# Approximate values from a learned model for possibly hypothetical materials

We ran an ML model of the study of adsorption in HSE06 (starting from r²SCAN+rVV10's structures) on the Zr4SiN2 (110) surface (No. 63) and found that its energy of adsorption of CO from the Heyd–Scuseria–Ernzerhof (HSE06) functional is -2.6 eV. When the NpU2In12Te9 (100) surface (No. 139) is calculated with ML-r2SCAN meta-GGA, the r²SCAN ΔE_ads(H) is 0.1 eV. We ran ML-RPBE on the CeNi2Zn2Al (110) surface (No. 65) and found that its E_ads of CH3 (RPBE) is 0.4 eV. When the (10-11) surface of AuMo6Se8 (R-3) is calculated with ML-BEEF-vdW, on RPBE's structures, the OH adsorption energy (BEEF-vdW) is 0.1 eV.